LiNp7Hg7MoSe8S8 in Pm, No. 6 by ML-r2SCAN+rVV10 -> Young modulus 44.5 GPa
YCuCdSiSe4 in P21/c, No. 14 by ML-r2SCAN+rVV10 -> Young modulus 55 GPa